Calculated results with some random noise added

Task: estimate the approximate HSE06 result for the Al_Hf-Sc_Hf complex in monoclinic HfO2 (remark: the host may rearrange around Al_Hf–Sc_Hf(0)).
Answer: transition level above valence band (0/-2) 1.28 eV